Estimated by a model fitted to DFT

Q: What does surrogate HSE06 give for a carbon–iron defect pair (C_Hf–Fe_Hf) in baddeleyite-type hafnium(IV) oxide?
A: The binding energy Eb for (C_Hf-Fe_Hf)⁰ from C_Hf⁰ + Fe_Hf⁰ (isolated defects minus complex) is 0.61 eV.

Q: What does ML-estimated HSE06 give for an oxygen–scandium defect pair (O_C–Sc_Si) in 4H-carborundum?
A: The binding energy Eb for (O_C-Sc_Si)⁰ from O_C⁺ + Sc_Si⁻ (isolated defects minus complex) is 2 eV.